Surrogate-model predictions

Within ML-predicted r2SCAN+rVV10, tetragonal RuO₂(110) on rhombohedral CaGa₂As₂(112̄0) (remark: this method failed a lab check: work of separation) is found to have a work of interfacial separation of 2.2 J/m2.

Within ML-predicted r2SCAN+rVV10, the interface between Sb(0001) and MoC(101̄0) (remark: this method has passed no lab check, and failed one on pairs that react) is found to have a work of separation (WoS) of 1 J/m2.

Within ML-predicted r2SCAN+rVV10, Cmcm ZrSi(010) on Fm-3m CaO(100) (remark: this method failed a lab check: work of separation) is found to have a work of interfacial separation of 0.7 J/m2.

the interface between Ir(111) and La-ended La₂SiO₅(010) was studied in ML-predicted r2SCAN+rVV10 (remark: this method failed a lab check: a work of adhesion's change between two substrates), where its work of separation (WoS) equals 1.1 J/m2.

Within ML-predicted r2SCAN+rVV10, Pm-3m NiAl(110) on Fm-3m Al(100) is found to have a work of interfacial separation of 2.9 J/m2.

Within ML-predicted r2SCAN+rVV10, tetragonal RuO₂(110) on rhombohedral Ni₃S₂(101̄1) is found to have a work of interfacial separation of 1.2 J/m2.

Within ML-predicted r2SCAN+rVV10, the interface between RuAl(110) and MgTiO₃(101̄4) (remark: this method failed a lab check: a work of adhesion's change between two substrates) is found to have a work of separation (WoS) of 1.4 J/m2.

Within ML-predicted r2SCAN+rVV10, the interface between In(101) and NbO(110) (remark: this method has passed no lab check, and failed one on pairs that react) is found to have a work of separation (WoS) of 2.2 J/m2.